palladium(II) oxide chloride (#92) / ML-r²SCANh / static permittivity 7.1
Mn₄Fe₄S₃O₉ (#82) / ML-r²SCAN+U and HSE06 / static permittivity 10.4